{"compound": "PtSiTa", "space_group": "P2_1/c", "method": "ML-r2SCAN", "stiffness matrix element C33 [GPa]": 388}
{"compound": "Ca3InTe4", "space_group": "P4/nmm", "method": "ML-r2SCAN", "stiffness matrix element C33 [GPa]": 80}
{"compound": "Nd3TaO7", "space_group": "C2221", "method": "ML-r2SCAN", "stiffness matrix element C33 [GPa]": 290}
{"compound": "CdTi9S16", "space_group": "P-3m1", "method": "ML-r2SCAN", "stiffness matrix element C33 [GPa]": 56}
{"compound": "HfInGaAl", "space_group": "Pmmm", "method": "ML-r2SCAN", "stiffness matrix element C33 [GPa]": 159}
{"compound": "Ca3Ce5Te8", "space_group": "R-3m", "method": "ML-r2SCAN", "stiffness matrix element C33 [GPa]": 71}
{"compound": "Ba2HfN", "space_group": "Pnma", "method": "ML-r2SCAN+rVV10", "stiffness matrix element C33 [GPa]": 55}
{"compound": "NiRh4Pt5", "space_group": "Pmmm", "method": "ML-r2SCAN", "stiffness matrix element C33 [GPa]": 394}
{"compound": "Zr6TiAs2", "space_group": "P-62m", "method": "ML-r2SCAN", "stiffness matrix element C33 [GPa]": 168}
{"compound": "CdAl2Si2O8", "space_group": "C2/c", "method": "ML-r2SCAN", "stiffness matrix element C33 [GPa]": 163}
{"compound": "TiCrNi4Mo7", "space_group": "Fmmm", "method": "ML-r2SCAN", "stiffness matrix element C33 [GPa]": 401}
{"compound": "yttrium oxide iodide (YOI)", "space_group": "Cmce", "method": "ML-r2SCAN+rVV10", "stiffness matrix element C33 [GPa]": 78}
{"compound": "Ba2RuZn6", "space_group": "C2/m", "method": "ML-r2SCAN", "stiffness matrix element C33 [GPa]": 68}
{"compound": "CaCuZn", "space_group": "C2/m", "method": "ML-r2SCAN", "stiffness matrix element C33 [GPa]": 79}
{"compound": "PIrPt3O5", "space_group": "C2", "method": "ML-r2SCAN", "stiffness matrix element C33 [GPa]": 328}
{"compound": "Y2MoO6", "space_group": "P2_12_12_1", "method": "ML-r2SCAN", "stiffness matrix element C33 [GPa]": 218}